# ML estimates for materials that may not exist (not simulated directly)

We ran ML-hybrid DFT (HSE06) on amorphous Ge oxide (remark: a learned potential made the glass) and found that its predicted bandgap with tail states is 4.85 eV.

We ran ML-hybrid DFT (HSE06) on a-As62S38 (remark: a learned potential made the glass) and found that its predicted band gap (tail states excluded) is 2.16 eV.

When amorphous As oxide is calculated with ML-DFT (r2SCAN) (remark: a learned potential made the glass), the predicted bandgap with tail states is 3.18 eV.

We ran ML-DFT (r2SCAN) on amorphous Se51Al45Sr4 oxynitride with 20% N (remark: a learned potential made the glass) and found that its predicted bandgap with tail states is 2.68 eV.

We ran ML-hybrid DFT (HSE06) on amorphous Si41Ga17S31Se11 (remark: a learned potential made the glass) and found that its predicted band gap (tail states excluded) is 2.26 eV.

We ran ML-hybrid DFT (HSE06) on amorphous Ta38Se34Mg28 oxynitride with 32% N (remark: a learned potential made the glass) and found that its predicted bandgap with tail states is 3.32 eV.

When amorphous 37Y2O3–63MgO (mol%) is calculated with ML-DFT (r2SCAN) (remark: a learned potential made the glass), the predicted bandgap with tail states is 3.74 eV.

We ran ML-hybrid DFT (HSE06) on amorphous Ga12Ge9Si5S74 (remark: a learned potential made the glass) and found that its predicted band gap (tail states excluded) is 2.73 eV.

We ran ML-DFT (r2SCAN) on amorphous Y43Al37Si20 oxide (remark: a learned potential made the glass) and found that its predicted bandgap with tail states is 4.42 eV.

We ran ML-DFT (r2SCAN) on amorphous Al67Si28Ti5 oxynitride with 10% N (remark: a learned potential made the glass) and found that its predicted bandgap with tail states is 2.79 eV.

When amorphous 70.1TiO2–13Al2O3–16.9SiO2 (mol%) is calculated with ML-hybrid DFT (HSE06) (remark: a learned potential made the glass), the predicted bandgap with tail states is 4.06 eV.

We ran ML-hybrid DFT (HSE06) on a-Si38Ge23S37Se2 (remark: a learned potential made the glass) and found that its predicted band gap (tail states excluded) is 2.11 eV.

We ran ML-hybrid DFT (HSE06) on a-Te0.71Y0.24Al0.05O1.419N0.291 (remark: a learned potential made the glass) and found that its predicted bandgap with tail states is 3.18 eV.

We ran ML-hybrid DFT (HSE06) on a-Si0.59Ta0.26Y0.15O1.115N0.627 (remark: a learned potential made the glass) and found that its predicted bandgap with tail states is 3.60 eV.

We ran ML-hybrid DFT (HSE06) on a-Si0.74La0.14Ti0.12O1.047N0.589 (remark: a learned potential made the glass) and found that its predicted bandgap with tail states is 3.35 eV.

When amorphous Al66Si26La8 oxide is calculated with ML-DFT (r2SCAN) (remark: a learned potential made the glass), the predicted bandgap with tail states is 4.25 eV.

We ran ML-hybrid DFT (HSE06) on amorphous La42Ta41Si17 oxide (remark: a learned potential made the glass) and found that its predicted bandgap with tail states is 5.14 eV.

When amorphous Sb88La6Sc6 oxide is calculated with ML-DFT (r2SCAN) (remark: a learned potential made the glass), the predicted bandgap with tail states is 2.49 eV.

When amorphous Y52Ge43As5 oxide is calculated with ML-hybrid DFT (HSE06) (remark: a learned potential made the glass), the predicted bandgap with tail states is 4.89 eV.

When a-Ge42Te45As13 is calculated with ML-hybrid DFT (HSE06) (remark: a learned potential made the glass), the predicted band gap (tail states excluded) is 1.27 eV.

We ran ML-hybrid DFT (HSE06) on a-As15Sb17Ge17Te40Se11 (remark: a learned potential made the glass) and found that its predicted band gap (tail states excluded) is 1.39 eV.

When amorphous 83.1SiO2–12.4La2O3–4.5TiO2 (mol%) is calculated with ML-hybrid DFT (HSE06) (remark: a learned potential made the glass), the predicted bandgap with tail states is 5.34 eV.

When a-Ge16Sb6Te67Se11 is calculated with ML-hybrid DFT (HSE06) (remark: a learned potential made the glass), the predicted band gap (tail states excluded) is 1.32 eV.

We ran ML-DFT (r2SCAN) on amorphous 31.6Al2O3–57.9SiO2–10.5TiO2 (mol%) (remark: a learned potential made the glass) and found that its predicted bandgap with tail states is 3.19 eV.